{"compound": "ZnS", "space_group": "P63mc", "system": "Zn on S's site, in the growth that favours it most", "method": "ML-r2SCAN+rVV10 with HSE06 band edges", "remark": "further charges may be stable", "defect formation energy ΔH_D,q (q = +2, E_F = E_V) [eV]": -0.57}
{"compound": "BiSbO₄", "space_group": "No. 15", "system": "Sb-site C (C(Sb)), in the growth that favours it most", "method": "ML-r2SCAN with HSE06 band edges", "remark": "further charges may be stable", "defect formation energy ΔH_D,q (q = +2, E_F = E_V) [eV]": 1.89}
{"compound": "GaSb", "space_group": "F-43m", "system": "Sb on Ga's site, in the growth that favours it most", "method": "ML-r2SCAN+rVV10 with HSE06 band edges", "remark": "further charges may be stable", "defect formation energy ΔH_D,q (q = +2, E_F = E_V) [eV]": 0.90}
{"compound": "Ti₅BaO₁₁", "space_group": "No. 14", "system": "Ba-site Co (Co(Ba)), in the growth that favours it most", "method": "ML-r2SCAN with HSE06 band edges", "remark": "further charges may be stable", "defect formation energy ΔH_D,q (q = +2, E_F = E_V) [eV]": -1.45}
{"compound": "SrGa2Si2O8", "space_group": "C2/c", "system": "Ga on Si's site, in the growth that favours it most", "method": "ML-r2SCAN with HSE06 band edges", "remark": "further charges may be stable", "defect formation energy ΔH_D,q (q = +2, E_F = E_V) [eV]": 1.15}
{"compound": "PtFeHf₂Sb₂", "space_group": "No. 122", "system": "Fe vacancy (V(Fe)), in the growth that favours it most", "method": "ML-r2SCAN with HSE06 band edges", "remark": "further charges may be stable", "defect formation energy ΔH_D,q (q = +2, E_F = E_V) [eV]": 0.39}
{"compound": "RhGeSe", "space_group": "No. 61", "system": "Se-site O (O(Se)), in the growth that favours it most", "method": "ML-r2SCAN with HSE06 band edges", "remark": "further charges may be stable", "defect formation energy ΔH_D,q (q = +2, E_F = E_V) [eV]": 2.60}
{"compound": "Ag2Ga2TeS3", "space_group": "C2", "system": "S vacancy, in the growth that favours it most", "method": "ML-r2SCAN+rVV10 with HSE06 band edges", "remark": "further charges may be stable", "defect formation energy ΔH_D,q (q = +2, E_F = E_V) [eV]": 0.37}